At the ML-r2SCAN+rVV10 level, the chromium tungsten nitride Cr5WN9 (P31m, No. 157) shows a ΔHf of -0.48 eV per atom.
At the ML model of a dielectric-dependent hybrid + spin-orbit coupling level, a SrHf0.5Zr0.5O3/Ca0.5Ba0.5SnO3 heterostructure, coherently strained to (001)-oriented Ba0.5Sr0.5ZrO3 (remark: this method failed a lab check) shows a valence band discontinuity ΔEv (positive if higher in SrZr0.5Hf0.5O3) of 0.11 eV.